Within ML-r2SCAN, tetragonal CeP2S6 (space group P4_2/m, #84) is found to have a bulk modulus B of 21 GPa.